Calculated results with some random noise added

monoclinic HfO2 in P21/c, Lu on Hf's site next to N on O's site by approximate hybrid DFT (HSE06) (remark: the host may rearrange around Lu_Hf–N_O(+2); the host may rearrange around N_O(+3)) -> binding energy E_b for Lu_Hf⁻ + N_O³⁺ -> (Lu_Hf–N_O)²⁺ (energy released on pairing) 0.96 eV
α-alumina in No. 167, Ti–Si complex (Ti_Al–Si_Al) by approximate hybrid DFT (HSE06) -> (+/0) CTL below the CBM 2.15 eV